Estimates for ideal, clean interfaces

TiSb2(101) (I4/mcm)/PtSi(011) (Pnma) interface; surrogate r2SCAN+rVV10; work of separation 1.72 J/m²
HgPo(110) (Fm-3m)/NiAl(110) (Pm-3m) interface; surrogate r2SCAN+rVV10; work of separation 1.71 J/m²
Pr2O2Se(01-11) (P-3m1)/BaSnO3(100) (Pm-3m) interface; surrogate r2SCAN+rVV10; work of separation 1.75 J/m²
Sc2O2S(0001) (P63/mmc)/MoTe2(0001) (P63/mmc) interface; surrogate r2SCAN+rVV10; work of separation 0.43 J/m²